Estimated by a model fitted to DFT

[estimated HSE] theta-alumina, Mn-Se pair (Mnᵢ–Se_O) (remark: shallow levels aren't counted): E_c − ε(+/2+) = 3.77 eV
[ML-predicted HSE] CuAu-I ordered As2GaIn, In vacancy next to a substitutional Br impurity at the As site, an ordered alloy: pair binding energy for Br_As (q = +2) + V_In (q = -2) + e⁻ -> (Br_As-V_In) (q = -1) (positive = bound) = 2.03 eV
[ML-estimated HSE] monoclinic ZrO2 (space group P21/c), Si on Zr's site next to interstitial H (remark: shallow levels aren't counted): ε(-/+) − E_v = 3.61 eV
[ML-HSE] 4H-SiC (space group P63mc), In on Si's site next to Si on C's site (remark: shallow levels aren't counted): acceptor ionization energy (-/0) = 1.4 eV
[estimated HSE] silicon, Ni-Cr pair (Niᵢ–Crᵢ) (remark: shallow levels aren't counted): ε(0/+) − E_v = 1.06 eV
[surrogate r²SCAN] Ga2O3 (space group C2/m), W migration by the vacancy mechanism, β-phase, on Ga's site, paired with a vacancy of Ga, charge -2: migration barrier = 2.84 eV
[estimated HSE] cubic diamond (carbon), Ni-N pair (Niᵢ–N_C): pair binding energy for N_C (q = -1) + Niᵢ (q = 0) -> (N_C-Niᵢ) (q = -1) (positive = bound) = 2.32 eV
[ML-predicted HSE] monoclinic hafnium oxide, Sn-O pair (Sn_Hf–O_Hf) (remark: shallow levels aren't counted): ε(+/2+) − E_v = 0.96 eV
[surrogate HSE] anatase (titanium dioxide), F-Mo pair (Fᵢ–Mo_Ti) (remark: shallow levels aren't counted): acceptor ionization energy (-/0) = 3.41 eV
[estimated HSE] indium phosphide, vanadium in an interstitial position paired with a Mg dopant on an In site (remark: shallow levels aren't counted): ε(+/2+) − E_v = 0.69 eV
[surrogate HSE] alpha-quartz silica (space group P3₂21), Na-vacancy pair (Naᵢ–V_Si) (remark: shallow levels aren't counted): donor ionization energy (0/+) = 5.64 eV
[ML-estimated HSE] aluminum nitride, Sn-Nb pair (Sn_Al–Nb_Al) (remark: shallow levels aren't counted): acceptor ionization energy (-/0) = 4.32 eV
[estimated HSE] bixbyite In2O3 (space group Ia-3), Mo on In's site next to interstitial H (remark: shallow levels aren't counted): ε(3+/4+) − E_v = 1.32 eV
[ML-HSE] germanium, Ni-Zn pair (Niᵢ–Zn_Ge): pair binding energy for Fermi level at the conduction band minimum (positive = bound) = 0.18 eV
[surrogate HSE] 2H-molybdenum disulfide (space group P6₃/mmc), Li-Zn pair (Liᵢ–Zn_Mo) (remark: shallow levels aren't counted): ε(2-/-) − E_v = 0.77 eV
[estimated HSE] gallium nitride, Co-Si pair (Coᵢ–Si_Ga): pair binding energy for Si_Ga (q = +1) + Coᵢ (q = +1) -> (Si_Ga-Coᵢ) (q = +2) (positive = bound) = -0.51 eV